Estimates for ideal, clean interfaces

Task: estimate the surrogate r²SCAN+rVV10 result for orthorhombic ZrGe(010) grown on tetragonal MgF2(101) (remark: this method failed a lab check: work of separation).
Answer: ideal work of separation 0.69 J m⁻²

Task: estimate the surrogate r²SCAN+rVV10 result for hexagonal Sm(0001) grown on rhombohedral CdCN2(01-12) (remark: this method failed a lab check: work of separation).
Answer: ideal work of separation 1.78 J m⁻²